# Machine-learning estimates for possibly hypothetical materials (not first-principles results)

| Formula | Symmetry | Functional | Plasma frequency [eV] |
|---|---|---|---|
| Ge3Al2Sn4 | C2/m | ML-r²SCAN | 3.65 |
| SrPd6Sb3As | P-3m1 | ML-r²SCAN | 4.07 |
| Sc3P2S | P63/mmc | ML-r²SCAN | 3.51 |
| platinum gold boride (Pt3AuB) | P-62m | ML-r²SCAN | 5.53 |